These calculated values have been blurred a little, so none is exact.

Result for substitutional B on Ge site 6 (1 Ti, 1 Ge and 2 Si neighbors) in plane 1 of the amorphous Ti$_{0.50}$(Si,Ge)0.50/Si$_{0.5}$Ge$_{0.5}$ contact (wide sample 6), approximate r²SCAN (Ansatz, on VASP's structure) level, bulk-to-site segregation energy: about 0.4 eV.
Method: approximate r²SCAN with HSE06 band edges; property: Schottky barrier to the valence band; structure: crystalline W3MoN4 on amorphous HfO2 with 2 O/nm² between them (remark: a learned potential made the glass; doubtful); value: 3.71 eV.
When substitutional Al on Ge site 4 (2 Ti, 3 Ge and 1 Si neighbors) in the amorphous Ti$_{0.33}$(Si,Ge)0.67 contact film on Si$_{0.5}$Ge$_{0.5}$ (sample 4) is treated with approximate r²SCAN (VASP, relaxed), the bulk-to-site segregation energy is -1.02 eV.
Property: pairing energy for neutral defects (energy cost of separating the pair); system: the hydrogen–nitrogen complex (H$_\text{i}$–N$_\text{O}$) in anatase (titanium dioxide); approximate HSE06 value: about 2.52 eV.
The table lists the approximate r2SCAN metastable (-/2-) double acceptor level above the valence band for the hydrogen–fluorine complex (H$_\text{i}$–F$_\text{i}$) in calcium fluoride (CaF$_2$) (Fm$\bar{3}$m) as 5.17 eV.
If you need the (2+/+) double donor level below the conduction band for an oxygen divacancy (V$_\text{O}$–V$_\text{O}$) in rhombohedral perovskite lanthanum aluminate, approximate HSE06 gives 1.85 eV.
For the highest saddle-point energy for solute jumps for diffusion of the Se$_\text{P}$-V$_\text{P}$ complex in zinc-blende gallium phosphide (-2 charge state), the approximate r2SCAN value is about 2.79 eV.
For the InAs/InAs$_{0.8125}$P$_{0.1875}$ heterojunction grown on InAs$_{0.8125}$P$_{0.1875}$(001), the valence band offset (InAs relative to InAs$_{0.8125}$P$_{0.1875}$) at the approximate HSE06 + spin-orbit coupling level of theory is about 0.06 eV.
Property: rigid work of separation; system: crystalline Zr deposited on Al$_2$O$_3$, with 2 interfacial O atoms per nm² (remark: a learned potential made the glass); approximate r2SCAN value: 3.37 J/m².
